formula & symmetry & method & absorption cross section per unit volume of a small sphere in water from 700 to 1350 nm [μm²/μm³] \\
\hline
intermetallic AlNi$_{4}$Cu & Pm, No. 6 & ML-r²SCAN & 4.13 \\
Sc2Al2CuNi18Ru4 & C2/m & ML-r²SCAN & 3.34 \\
intermetallic CaIr$_{2}$Zn$_{2}$ & P4/nmm, No. 129 & ML-r²SCAN & 4.01 \\
intermetallic YIr$_{2}$Ga$_{3}$ & Cmcm, No. 63 & ML-r²SCAN & 5.87 \\